crystal & symmetry & theory & mean phonon frequency [cm-1] \\
\hline
CdCs₄Te₃ & P4₂/mnm & ML-r²SCAN & 66.4 \\